Output of a DFT surrogate (not calculations).

1. monolayer BiOI on Pt(100): ML-r²SCAN+rVV10 with HSE06 band edges (remark: this method failed a lab check) n-type Schottky barrier height -0.25 eV
2. SnS2 monolayer/NbC(100): ML-r²SCAN+rVV10 with HSE06 band edges (remark: this method failed a lab check) n-type Schottky barrier height 0.14 eV